# ML estimates for materials that may not exist

When crystalline W3Ir on amorphous ZrO2 is calculated with ML-DFT-r2SCAN (remark: a learned potential made the glass; this method failed a lab check), the effective metal work function is 4.17 eV.

When a Sc3Au/amorphous Al2O3 stack, with 4.5 interfacial O atoms per nm² is calculated with ML-DFT-r2SCAN (remark: a learned potential made the glass; this method failed a lab check), the effective metal work function is 3.38 eV.

When a crystalline Pt3Ru/amorphous Al2O3 stack, with 7 interfacial O atoms per nm² is calculated with ML-DFT-r2SCAN (remark: a learned potential made the glass; this method failed a lab check), the effective metal work function is 6.49 eV.

When an IrHf/amorphous HfSiO4 stack is calculated with ML-DFT-r2SCAN (remark: a learned potential made the glass; this method failed a lab check), the effective metal work function is 4.10 eV.

When Zr3Ru on amorphous HfSiO4 with 7 O/nm² between them is calculated with ML-DFT-r2SCAN (remark: a learned potential made the glass; this method failed a lab check), the effective metal work function is 3.87 eV.

When an Os3Hf/amorphous ZrO2 stack is calculated with ML-DFT-r2SCAN (remark: a learned potential made the glass; this method failed a lab check), the effective metal work function is 4.13 eV.

When Ta on amorphous HfSiO4 with 4.5 O/nm² between them is calculated with ML-DFT-r2SCAN (remark: a learned potential made the glass; this method failed a lab check), the effective metal work function is 4.24 eV.

When a CuSc/amorphous ZrO2 stack is calculated with ML-DFT-r2SCAN (remark: a learned potential made the glass; this method failed a lab check), the effective metal work function is 3.60 eV.

When a CaAu/amorphous ZrO2 stack is calculated with ML-DFT-r2SCAN (remark: a learned potential made the glass; this method failed a lab check), the effective metal work function is 3.57 eV.

We ran ML-DFT-r2SCAN on Ba3Zr on amorphous HfSiO4 with 4.5 O/nm² between them (remark: a learned potential made the glass; this method failed a lab check) and found that its effective metal work function is 3.57 eV.

We ran ML-DFT-r2SCAN on a Cr3W/amorphous SiO2 stack (remark: a learned potential made the glass; this method failed a lab check) and found that its effective metal work function is 4.04 eV.

When a PtCo/amorphous SiO2 stack is calculated with ML-DFT-r2SCAN (remark: a learned potential made the glass; this method failed a lab check), the effective metal work function is 4.80 eV.

When an AuTc/amorphous ZrO2 stack, with 4.5 interfacial O atoms per nm² is calculated with ML-DFT-r2SCAN (remark: a learned potential made the glass; this method failed a lab check), the effective metal work function is 5.11 eV.

We ran ML-DFT-r2SCAN on a Pt3Ga/amorphous HfO2 stack, with 7 interfacial O atoms per nm² (remark: a learned potential made the glass; this method failed a lab check) and found that its effective metal work function is 5.94 eV.

When a crystalline Nb3Al/amorphous ZrO2 stack is calculated with ML-DFT-r2SCAN (remark: a learned potential made the glass; this method failed a lab check), the effective metal work function is 3.71 eV.

When a crystalline NbAlN2/amorphous Al2O3 stack is calculated with ML-DFT-r2SCAN (remark: a learned potential made the glass; this method failed a lab check), the effective metal work function is 4.12 eV.